Estimates, from a fitted model

For each compound: ML-estimated band-gap energy [eV]; ML-estimated energy of formation [eV/atom]; ML-estimated Debye θ [K]; ML-estimated total thermal conductivity [W/(m K)]
Ga$_{1.99}$Ge$_{0.01}$O$_{3}$ = 4.96 -2.26 563 12.9
AsPZn$_{0.9}$Cd$_{0.1}$ = 1.54 -0.27 327 2.83
TaCu4Ag3O8 = 1.70 -1.06 275 1.64
Cs$_{1.95}$K$_{0.05}$PtF$_{6}$ = 3.14 -2.36 165 0.92
CuSe$_{1.4}$S$_{0.6}$O$_{6}$Br$_{2}$ = 2.42 -0.77 187 1.34
GaN$_{0.81}$As$_{0.19}$ (P6$_{3}$mc) = 1.95 -0.55 526 19.7
Br$_{3}$N = 2.75 0.20 121 1.33
PSSmZn = 1.76 -1.46 329 2.59
Ba$_{2}$KNb$_{3}$O$_{10}$ = 3.28 -3.06 402 1.78
Sb2Te2.91O0.09 = 0.32 -0.14 162 1.06
In2Ga11As13 = 1.18 -0.38 318 9.9
Ca$_{2}$LaO$_{6}$Re = 0.76 -2.91 421 2.12
Li0.6Si0.7Sn1.3As2 = 0.95 -0.25 255 1.91
Hg$_{3}$Er$_{0.85}$Bi$_{0.15}$Se$_{4}$Br (P6$_{3}$mc) = 1.77 -0.75 143 0.407
CoC2N2O2 = 3.86 -0.49 350 4.25
Bi$_{2}$Br$_{2}$O$_{11}$W = 3.38 -0.80 231 0.96
BaBr$_{2}$O$_{2}$ = 3.22 -1.55 179 0.91
ReOSe = 1.02 -0.93 341 11.8
Ag$_{1.99}$Te$_{0.97}$Se$_{0.03}$ (P2$_{1}$/c) = 0.10 -0.12 155 0.316
CuGa$_{0.05}$In$_{0.95}$Te$_{2}$ (I-42d) = 0.99 -0.33 196 3.92
TlTbS$_{1.96}$O$_{0.04}$ = 1.95 -1.67 206 1.09
BaOPY = 1.73 -2.48 302 2.09
Ba$_{2}$HoO$_{6}$Ta = 4.48 -3.51 427 3.25
BiCsO$_{6}$Zr$_{2}$ = 3.32 -2.83 384 1.64